formula, symmetry, method, remark, highest zone-center phonon frequency [cm⁻¹]
SrPdPt2O6, Cmmm, ML-r2SCAN, without LO-TO splitting, 691
Na3VO3Se, R3c, ML-r2SCAN, without LO-TO splitting, 884